Machine-learning estimates, not calculations

Compound, Space group, Case, Method, Remark, Result
zinc-blende GaAs, -, I atom occupying an As site paired with N at an As site, estimated HSE06, shallow levels aren't counted, location of ε(+2/0) above the valence band edge 1.16 eV
β-Si3N4, -, Ta substituting for Si directly beside Li substituting for Si, ML-predicted HSE06, -, binding energy (positive if they attract) (Li_Si(-2) + Ta_Si(+1) → Li_Si–Ta_Si(-1)) 1.74 eV
Si-I, -, "palladium substituting for silicon paired with an extra, interstitial cobalt atom", surrogate HSE06, shallow levels aren't counted, E(0/-1) − E_VBM 0.89 eV
4H-SiC, -, Cl atom occupying a C site paired with F in place of one C atom, estimated HSE06, -, charge-conserving binding energy for Cl_C(+1) + F_C(+1) → Cl_C–F_C(+2) 1.2 eV
α-quartz SiO2, -, single N atom replacing O with interstitial Si as its nearest neighbour, ML-predicted HSE06, -, energy gain upon N_O(-1) + Si_i(+2) → N_O–Si_i(+1) 4.51 eV
α-Al2O3, -, Hf_Al-Te_O pair, ML-predicted HSE06, -, binding energy (positive if they attract) (Hf_Al(0) + Te_O(0) → Hf_Al–Te_O(0)) 0.63 eV
zinc-blende GaP, -, Zn_Ga-Zn_Ga complex, ML-predicted HSE06, -, binding energy (attraction positive) for Zn_Ga(-1) + Zn_Ga(-1) + h⁺ → Zn_Ga–Zn_Ga(-1) -0.02 eV
β-Ga2O3, -, one Mg atom in place of a host Ga atom adjacent to the Sc-on-Ga substitution, ML-HSE06, -, charge-conserving binding energy for Mg_Ga(0) + Sc_Ga(0) → Mg_Ga–Sc_Ga(0) 0.06 eV
monoclinic HfO2, -, substitutional Be on the Hf site directly beside a single O vacancy, ML-HSE06, shallow levels aren't counted, transition level for 0/-1 relative to the VBM 4.64 eV
wurtzite GaN, -, As_Ga-Be_Ga complex, surrogate HSE06, -, binding energy (positive if they attract) (As_Ga(0) + Be_Ga(-1) → As_Ga–Be_Ga(-1)) 0.21 eV
bixbyite In2O3, -, nearest-neighbor pair of chlorine on the oxygen site and beryllium substituting for indium, ML-estimated HSE06, shallow levels aren't counted, energy of the +1/0 transition above the valence band top 0.66 eV
monoclinic ZrO2, P21/c, complex of calcium at a zirconium site and sodium at a zirconium site, ML-HSE06, shallow levels aren't counted, thermodynamic +1/-1 level above the valence band 0.74 eV
diamond-cubic Ge, Fd-3m, O-on-Ge substitution as a nearest neighbour of Sb substituting for Ge, surrogate HSE06, shallow levels aren't counted, +1/-1 charge-state transition energy above the VBM 0.51 eV
InGaZnO4, P2/m, "single Zr atom replacing Zn and Ca on the In sublattice side by side, an ordered alloy", ML-estimated HSE06, -, binding energy for E_F pinned at the valence band's top 0.13 eV
C, Fd-3m, Ru_C-Sb_C complex, ML-estimated HSE06, -, pair binding energy at total charge +1 0.23 eV
cubic GaSb, -, "tellurium at an antimony site next to an extra, interstitial hydrogen atom", surrogate HSE06, -, binding energy (positive if they attract) (Fermi level at mid-gap) 0.47 eV
zinc-blende ZnTe, -, Li_i interstitial beside interstitial chromium, ML-estimated HSE06, -, binding energy associated with Cr_i(0) + Li_i(+1) → Cr_i–Li_i(+1) 0.25 eV
InP, F-43m, "H migration by the interstitial mechanism, zinc-blende, charge -1", ML-HSE06, -, hopping barrier for long-range diffusion 1.11 eV
YOF, R-3m, "vacancy-mediated Nb diffusion, rhombohedral, on Y's site, paired with a vacancy of Y, charge -1", ML-predicted HSE06, -, rate-limiting migration barrier 3.43 eV
CdTe, F-43m, "interstitial He diffusion, zinc-blende, charge 0", surrogate r2SCAN, -, migration barrier 0.6 eV
zinc-blende ZnS, -, Ag atom occupying a Zn site next to interstitial Li, ML-predicted HSE06, -, pair binding energy (Ag_Zn(-1) + Li_i(+1) → Ag_Zn–Li_i(0)) 0.75 eV
tungstenite (WS2), P63/mmc, nearest-neighbour configuration of the W vacancy and an interstitial Mn atom, ML-predicted HSE06, -, binding energy for all-neutral constituents 3.95 eV
wurtzite ZnO, -, interstitial vanadium atom next to a Zn self-interstitial, surrogate HSE06, -, binding energy Eb (positive = bound) for vanadium_i (q = +3) + Zn_i (q = +2) -> (vanadium_i-Zn_i) (q = +5) -1.99 eV
wurtzite AlN, P63mc, Te substituting for N adjacent to the Be-on-Al substitution, estimated HSE06, -, stabilization energy of the pair in Be_Al(0) + Te_N(+1) → Be_Al–Te_N(+1) 2.16 eV
quartz-type GeO2, -, Be_Ge substitutional defect paired with the Ti-on-Ge substitution at nearest-neighbour distance, ML-estimated HSE06, shallow levels aren't counted, (+2/+1) level measured from the valence band maximum 0.13 eV
zinc-blende SiGe, -, "interstitial Li atom next to interstitial O, an ordered alloy", ML-predicted HSE06, -, neutral-state association energy 0.35 eV
cassiterite (SnO2), -, Sr on Sn's site next to interstitial Cr, ML-estimated HSE06, shallow levels aren't counted, +1/0 thermodynamic level (from VBM) 2.35 eV